Estimates for ideal, clean interfaces

{"formula": "ZrB12(111) (Fm-3m)/AgI(110) (F-43m) interface", "xc": "estimated r2SCAN+rVV10", "remark": "this method failed a lab check: work of separation", "work of separation [J m⁻²]": 0.92}
{"formula": "Pt2Te3(0001) (R-3m)/LaOS(111) (Cmce) interface", "xc": "estimated r2SCAN+rVV10", "remark": "this method failed a lab check: work of separation", "work of separation [J m⁻²]": 0.47}
{"formula": "TiSi2(010) (Cmcm)/ZrS3(001) (P2_1/m) interface", "xc": "estimated r2SCAN+rVV10", "remark": "this method failed a lab check: work of separation", "work of separation [J m⁻²]": 2.16}
{"formula": "Ir(100) (Fm-3m)/Zr3Si(100) (P4_2/n) interface", "xc": "estimated r2SCAN+rVV10", "work of separation [J m⁻²]": 5.76}